These calculated values have been blurred a little, so none is exact.

This section concerns a complex of C incorporated on the O sublattice and Ba incorporated on the Hf sublattice in m-HfO2, whose E_rel (lowest found at r = 4.6 Å, q = -4, zero at the nearest pair) in approximate r2SCAN is about -1.0 eV.
The approximate r2SCAN functional places the E_rel (lowest found at r = 3.79 Å, q = +1, zero at the nearest pair) for In on Zn's site next to S on O's site in wurtzite ZnO (P63mc) at -0.32 eV.
Estimated E_rel (lowest found at r = 4.35 Å, q = +4, zero at the nearest pair) for a complex of P incorporated on the C sublattice and F incorporated on the C sublattice in 4H-SiC (remark: F_C–P_C(+4) may not be converged) (approximate r2SCAN): -0.27 eV.
Applied to a complex of La incorporated on the Zr sublattice and C incorporated on the O sublattice in monoclinic hafnium zirconium oxide HfZrO4 (Pc, ordered alloy), approximate r2SCAN gives the E_rel (lowest found at r = 4.47 Å, q = -3, zero at the nearest pair) as about -0.74 eV.
The approximate r2SCAN result for the E_rel (lowest found at r = 3.08 Å, q = -2, zero at the nearest pair) of a complex of Ca incorporated on the Al sublattice and C incorporated on the N sublattice in aluminum nitride AlN is -0.57 eV.
This section concerns Be on Si's site next to N on C's site in 4H-SiC (P63mc), whose E_rel (lowest found at r = 3.61 Å, q = -1, zero at the nearest pair) in approximate r2SCAN is about 0.9 eV.
For the E_rel (lowest found at r = 4.73 Å, q = 0, zero at the nearest pair) of a vacancy of O next to a vacancy of Sr in tetragonal SrTiO3 (I4/mcm) (remark: sensitive to the host's soft mode; the perfect host can distort, which the reference lacks), approximate r2SCAN yields 0.07 eV.
The short answer is that the approximate r2SCAN E_rel (lowest found at r = 4.52 Å, q = 0, zero at the nearest pair) for a complex of B at a substitutional site and As at a substitutional site in Si is about -0.01 eV.
Using approximate r2SCAN, we find that the E_rel (lowest found at r = 3.76 Å, q = +2, zero at the nearest pair) for a complex of F incorporated on the O sublattice and F incorporated on the O sublattice in rutile GeO2 (P4_2/mnm) is about 0.4 eV.
For a complex of In incorporated on the Ga sublattice and F incorporated on the N sublattice in gallium nitride GaN, we find the approximate r2SCAN E_rel (lowest found at r = 3.73 Å, q = +2, zero at the nearest pair) to be 0.33 eV.
The E_rel (lowest found at r = 5.67 Å, q = +2, zero at the nearest pair) obtained with approximate r2SCAN for a complex of Sn incorporated on the Ga sublattice and Si incorporated on the Ga sublattice in gallium arsenide GaAs is 0.07 eV.
Using approximate r2SCAN, we find that the E_rel (lowest found at r = 4.54 Å, q = -2, zero at the nearest pair) for a complex of N incorporated on the O sublattice and La incorporated on the Zr sublattice in monoclinic hafnium zirconium oxide HfZrO4 (Pc, ordered alloy) is about -0.2 eV.
Q: What is the approximate r2SCAN E_rel (lowest found at r = 4.98 Å, q = +1, zero at the nearest pair) for a complex of an O vacancy and Zn incorporated on the In sublattice in bixbyite In2O3 (Ia-3)? A: about 0.31 eV.
The approximate r2SCAN E_rel (lowest found at r = 5.04 Å, q = +3, zero at the nearest pair) for a complex of an O vacancy and F incorporated on the O sublattice in A-La2O3 is 0.21 eV.
At the approximate r2SCAN level, the E_rel (lowest found at r = 3.85 Å, q = 0, zero at the nearest pair) for Mg on Al's site next to Zr on Al's site in alpha-Al2O3 (R-3c) is 0.29 eV.
Approximate r2SCAN puts the E_rel (lowest found at r = 4.28 Å, q = +2, zero at the nearest pair) for a complex of an O vacancy and Zr incorporated on the Hf sublattice in monoclinic HfO2 at -0.17 eV.
Evaluating the E_rel (lowest found at r = 4.18 Å, q = -3, zero at the nearest pair) for a complex of Y incorporated on the Zr sublattice and C incorporated on the O sublattice in monoclinic hafnium zirconium oxide HfZrO4 (Pc, ordered alloy) with approximate r2SCAN gives about -0.4 eV.
